Machine-learning estimates, not calculations

We ran ML-r2SCAN+rVV10 on a TaN(10-10) (P-62m)/B2 HoMg(110) stack and found that its interface separation energy is 3.8 J m⁻². We ran ML-r2SCAN+rVV10 on a CsCl-type YbPd(111)/cubic KMgF3(110) stack (remark: this method failed a lab check: work of separation) and found that its interface separation energy is 0.9 J m⁻². When an orthorhombic CaAg(001)/rhombohedral Sb2Te2Se(0001) stack is calculated with ML-r2SCAN+rVV10 (remark: this method failed a lab check: work of separation), the interface separation energy is 1.3 J m⁻². We ran ML-r2SCAN+rVV10 on a hexagonal Ta2AlC(0001)/cubic K2O(111) stack (remark: this method failed a lab check: work of separation) and found that its interface separation energy is 0.7 J m⁻². We ran ML-r2SCAN+rVV10 on Pm-3m NiAl(111) on I4/m Ti5Se4(110) and found that its interface separation energy is 1.8 J m⁻². We ran ML-r2SCAN+rVV10 on Pd(001) on ZrN(001) (rock salt structure) (remark: this method has passed no lab check, and failed one on pairs that react) and found that its work of interfacial separation per unit area is 3.6 J m⁻². We ran ML-r2SCAN+rVV10 on a rhombohedral Bi(01-12)/cubic antiperovskite Ca3PN(110) stack (remark: this method failed a lab check: work of separation) and found that its interface separation energy is 0.7 J m⁻². When a cubic TaC(100)/rhombohedral BaNiF6(10-10) stack is calculated with ML-r2SCAN+rVV10 (remark: this method failed a lab check: work of separation), the interface separation energy is 2.2 J m⁻². When Fd-3m LuRh2(100) on Pna21 ZnGeN2(010) is calculated with ML-r2SCAN+rVV10 (remark: this method failed a lab check: work of separation), the interface separation energy is 3 J m⁻². When a fcc Ag(110)/cubic Co2MnSi(110) stack is calculated with ML-r2SCAN+rVV10, the interface separation energy is 2.6 J m⁻². When R32 Ni3S2(10-11) on P63/mmc Nb2AlC(0001) is calculated with ML-r2SCAN+rVV10, the interface separation energy is 3.7 J m⁻². We ran ML-r2SCAN+rVV10 on a tetragonal Ti5Si4(100)/cubic CaTe(100) stack (remark: this method failed a lab check: work of separation) and found that its interface separation energy is 1.1 J m⁻². When Fm-3m NaBr(100) on R-3c TeO3(10-11) is calculated with ML-r2SCAN+rVV10, the interface separation energy is 0.5 J m⁻². We ran ML-r2SCAN+rVV10 on a cubic CaS(100)/orthorhombic InOF(101) stack and found that its interface separation energy is 0.8 J m⁻². We ran ML-r2SCAN+rVV10 on a pyrochlore La2Zr2O7(110)/tetragonal CuAlSe2(110) stack and found that its interface separation energy is 0.9 J m⁻². We ran ML-r2SCAN+rVV10 on a hexagonal Ti(0001)/trigonal CdAs2O6(10-10) stack (remark: this method failed a lab check: work of separation) and found that its interface separation energy is 5.9 J m⁻². When Fm-3m TiN(100) on Pm-3m Ba3SnO(110) is calculated with ML-r2SCAN+rVV10, the interface separation energy is 0.6 J m⁻². When Cu(001)/HfC(110) is calculated with ML-r2SCAN+rVV10 (remark: this method has passed no lab check, and failed one on pairs that react), the work of interfacial separation per unit area is 3.6 J m⁻². We ran ML-r2SCAN+rVV10 on a tetragonal TiH2(101)/orthorhombic Sr2Si(001) stack (remark: this method failed a lab check: work of separation) and found that its interface separation energy is 1 J m⁻². When P63/mmc Be(0001) on Cmc21 WP2(111) is calculated with ML-r2SCAN+rVV10, the interface separation energy is 2.5 J m⁻². When a monoclinic Pt6Si5(001)/tetragonal NbO2(100) stack is calculated with ML-r2SCAN+rVV10 (remark: this method failed a lab check: work of separation), the interface separation energy is 1.6 J m⁻². We ran ML-r2SCAN+rVV10 on a L12 VIr3(100)/cubic HfB12(100) stack and found that its interface separation energy is 6.4 J m⁻². When a rhombohedral TlSbTe2(0001)/trigonal La2O3(0001) stack is calculated with ML-r2SCAN+rVV10, the interface separation energy is 0.2 J m⁻². When I4/mmm Pt2Si(112) on P4/mmm TiAlN2(001) [rock salt (100)] is calculated with ML-r2SCAN+rVV10, the interface separation energy is 2.5 J m⁻². When a FeB-type ZrGe(001)/tetragonal Ta5Si3(110) stack is calculated with ML-r2SCAN+rVV10, the interface separation energy is 3.8 J m⁻². When an orthorhombic Ti6Ge5(010)/orthorhombic Nb2B3(010) stack is calculated with ML-r2SCAN+rVV10, the interface separation energy is 4 J m⁻². When a B2 YAg(110)/perovskite YScO3(110) stack is calculated with ML-r2SCAN+rVV10 (remark: this method failed a lab check: work of separation), the interface separation energy is 1.8 J m⁻². When Fdd2 Sr3As4(110) on I4/mmm Ba3In2O6(001) is calculated with ML-r2SCAN+rVV10, the interface separation energy is 0.8 J m⁻². We ran ML-r2SCAN+rVV10 on a β-Mo2N(100)/trigonal SnSe2(0001) stack (remark: this method failed a lab check: work of separation) and found that its interface separation energy is 1.8 J m⁻². We ran ML-r2SCAN+rVV10 on a hexagonal AuSn(10-10)/bcc Li(100) stack and found that its interface separation energy is 2 J m⁻². When a cubic DyH2(111)/cubic ScPdSb(110) stack is calculated with ML-r2SCAN+rVV10 (remark: this method failed a lab check: work of separation), the interface separation energy is 1.7 J m⁻². We ran ML-r2SCAN+rVV10 on P63/mmc Zr(0001) on R-3m RbNdS2(0001) (remark: this method failed a lab check: work of separation) and found that its interface separation energy is 0.3 J m⁻².